{"compound": "B12ErFe3Ru6Y2", "space_group": "R-3m", "method": "ML-r2SCAN", "remark": "4f moments left out", "magnetisation [T]": 0.003}
{"compound": "P63mc AlN(11-20)/P-3m1 CaI2(0001) heterostructure", "method": "ML-r²SCAN+rVV10 with HSE06 band edges", "conduction offset (film less substrate) [eV]": 1.89}